compound	symmetry	functional	formation energy from the elements [eV atom⁻¹]
orthorhombic La<sub>2</sub>S<sub>3</sub>Se	Pmn2<sub>1</sub>	ML-r2SCAN+rVV10	-2.13